# Machine-learning estimates for real and hypothetical materials

[ML-r2SCAN+rVV10] WVScO7 (C2/m): C44 = 34.1 GPa
[ML-r2SCAN] Na3Sr2ScO6 (P-1): density of states effective mass of holes = 7.9 m_0